## FeGe on AlGaN2(0001)
ML-DFT (r2SCAN) results
interfacial energy γ: 1.97 J m⁻²

## Ba-Mg-In compound Ba3Mg4In2 [C2/m]
ML-DFT (r2SCAN) results
estimated bandgap energy: 0.00 eV